Estimated by a model fitted to DFT

TmN (100)/BaZnO2 (01-12) junction
functional: ML-predicted r2SCAN+rVV10
work of separation: 0.98 J/m2

LaGa2 (0001)/TiGe2 (010) junction
functional: ML-predicted r2SCAN+rVV10
work of separation: 2.24 J/m2

SrSnO3 (001)/LaCuOSe (102) junction
functional: ML-predicted r2SCAN+rVV10
work of separation: 1.21 J/m2

Pd(111) on TiC(110) (rock salt structure)
functional: ML-predicted r2SCAN+rVV10
remark: this method has passed no lab check, and failed one on pairs that react
work of separation: 4.36 J/m2

Pt3Ge (101)/NiSi2 (110) junction
functional: ML-predicted r2SCAN+rVV10
work of separation: 3.07 J/m2

Fm-3m Pt(111) on R-3c Zr3O(10-11)
functional: ML-predicted r2SCAN+rVV10
work of separation: 5.42 J/m2

Ir (111)/B-type pentoxide-type Ta2O5 (100) interface
functional: ML-predicted r2SCAN+rVV10
remark: this method failed a lab check: a work of adhesion's change between two substrates
work of separation: 1.11 J/m2

Cmcm ScGe2(010) on Cmcm Sr3Sn2O7(100)
functional: ML-predicted r2SCAN+rVV10
remark: this method failed a lab check: work of separation
work of separation: 1.04 J/m2

P6/mmm CoSn(10-10) on I-42d MgGeP2(110)
functional: ML-predicted r2SCAN+rVV10
remark: this method failed a lab check: work of separation
work of separation: 2.09 J/m2

Fd-3m ZrW2(111) on Fm-3m KBr(100)
functional: ML-predicted r2SCAN+rVV10
remark: this method failed a lab check: work of separation
work of separation: 0.73 J/m2

CaIn2P2 (10-10)/RbAu (110) junction
functional: ML-predicted r2SCAN+rVV10
work of separation: 0.69 J/m2

P21/c Co2Al9(101) on P63/mmc MoS2(0001)
functional: ML-predicted r2SCAN+rVV10
remark: this method failed a lab check: work of separation
work of separation: 1.18 J/m2

TaN (11-20) [P-6m2]/BaMg2Bi2 (0001) junction
functional: ML-predicted r2SCAN+rVV10
remark: this method failed a lab check: work of separation
work of separation: 2.21 J/m2

TiSi2 (001) [Fddd]/Pt3Si (11-1) junction
functional: ML-predicted r2SCAN+rVV10
work of separation: 3.89 J/m2

WSi2 (110)/Pd3Sn (100) junction
functional: ML-predicted r2SCAN+rVV10
work of separation: 4.06 J/m2

ZrTe3 (001)/FeAl3Si2 (001) junction
functional: ML-predicted r2SCAN+rVV10
work of separation: 1 J/m2

P4/nmm SmSF(001) on Pnma CaSnO3(010)
functional: ML-predicted r2SCAN+rVV10
work of separation: 1.48 J/m2

Sr (111)/rock salt-type VC (001) interface
functional: ML-predicted r2SCAN+rVV10
remark: this method has passed no lab check, and failed one on pairs that react
work of separation: 1.65 J/m2

PrH2 (111)/W2C (101) junction
functional: ML-predicted r2SCAN+rVV10
work of separation: 2.93 J/m2

Nb5B6 (010)/Th3N4 (0001) junction
functional: ML-predicted r2SCAN+rVV10
remark: this method failed a lab check: work of separation
work of separation: 3.18 J/m2

MoSi2 (110)/Pt3Ge2 (101) junction
functional: ML-predicted r2SCAN+rVV10
work of separation: 2.79 J/m2

Ti (0001)/rutile-type SnO2 (101) interface
functional: ML-predicted r2SCAN+rVV10
remark: this method failed a lab check: a work of adhesion's change between two substrates
work of separation: 7.14 J/m2

BaSe (100)/GaO2H (100) junction
functional: ML-predicted r2SCAN+rVV10
work of separation: 0.63 J/m2

P213 RhSi(110) on Fm-3m Ca(100)
functional: ML-predicted r2SCAN+rVV10
work of separation: 2.37 J/m2